Estimated by a model fitted to DFT

Formula & Method & Work of interfacial separation [J m⁻²] \\
\hline
orthorhombic CaNb$_{2}$O$_{4}$(011)/orthorhombic ScAlN$_{2}$(110) [wurtzite (10-10)] junction & ML-r2SCAN+rVV10 & 2.35 \\